Calculated results with some random noise added

Q: What does approximate HSE06 give for Mg on Ga's site next to interstitial Be in wurtzite GaN?
A: The equilibrium binding energy at mid-gap is 1.3 eV.

Task: estimate the approximate HSE06 result for substitutional N on the Ge sublattice next to interstitial H in diamond-cubic Ge (Fd-3m) (remark: at or just beyond a band edge in HSE06).
Answer: +1/0 level, VBM-referenced 0.04 eV

Task: estimate the approximate HSE06 result for a nearest-neighbor pair of nitrogen at an oxygen site and substitutional magnesium on the zirconium sublattice in monoclinic ZrO2 (P21/c) (remark: Mg_Zr–N_O(+5) has rearranged away from the named sites; Mg_Zr–N_O(+5) may not be converged).
Answer: ε(+5/+3) − E_V 0.85 eV

Q: What does approximate HSE06 give for interstitial C next to interstitial F in 4H-SiC (P63mc) (remark: the host may rearrange around C_i–F_i(0))?
A: The stabilization energy of the pair in C_i(+1) + F_i(-1) → C_i–F_i(0) is 0.93 eV.

Task: estimate the approximate HSE06 result for one H atom in an interstitial position paired with the F interstitial at nearest-neighbour distance in cubic In2O3 (remark: F_i can rearrange into a lower defect).
Answer: energy gain upon F_i(-1) + H_i(+1) → F_i–H_i(0) 0.67 eV

Q: What does approximate HSE06 give for a vacancy on the O sublattice next to Ta at a site normally held by Hf in Hf0.5Zr0.5O2 in hafnia's polar orthorhombic form, with Hf and Zr in alternate (001) planes?
A: The complex binding energy for total charge -2 is 0.69 eV.

Task: estimate the approximate HSE06 result for N on O's site in ferroelectric orthorhombic HfO2.
Answer: E(+1/0) − E_VBM 1.57 eV

Q: What does approximate HSE06 give for the nearest-neighbour pair of an empty B lattice site and one H atom in an interstitial position in BN (F-43m)?
A: The binding energy for v_B(0) + H_i(+1) → v_B–H_i(+1) is 3.72 eV.

Task: estimate the approximate HSE06 result for a V_Hf vacancy in HfSiO4 (I41/amd) (remark: v_Hf(-4) may not be converged).
Answer: -2/-4 level, VBM-referenced 1.98 eV

Q: What does approximate HSE06 give for Si on the Ge sublattice next to the Ga_Ge substitutional defect in argutite (GeO2)?
A: The +1/0 level, VBM-referenced is -0.06 eV.

Q: What does approximate HSE06 give for the nearest-neighbour configuration of a single Hf atom replacing Al and a single O interstitial in α-Al2O3 (remark: the host may rearrange around O_i(+2))?
A: The binding energy for E_F pinned at the valence band's top is -0.17 eV.

Task: estimate the approximate HSE06 result for the nearest-neighbour pair of P on the Si sublattice and the P_Si substitutional defect in silicon.
Answer: +2/+1 ionization level above the VBM 0.67 eV

Task: estimate the approximate HSE06 result for Ga at a site normally held by Al paired with one Si atom in place of a host Al atom at nearest-neighbour distance in wurtzite AlN.
Answer: thermodynamic +1/-1 level above the valence band 5.69 eV

Task: estimate the approximate HSE06 result for F on O's site next to a vacancy of La in rhombohedral LaAlO3.
Answer: stabilization energy of the pair in F_O(+1) + v_La(-1) → F_O–v_La(0) 0.63 eV

Q: What does approximate r2SCAN give for interstitial Ge diffusion in SrTiO3 (I4/mcm) (tetragonal, charge +4)?
A: The migration barrier (in all three dimensions) is 1.38 eV.

Q: What does approximate HSE06 give for a single Na interstitial adjacent to C substituting for Si in alpha-quartz SiO2 (remark: the host may rearrange around C_Si–Na_i(-1); C_Si–Na_i can rearrange into a lower defect)?
A: The energy of the 0/-1 transition above the valence band top is 5.51 eV.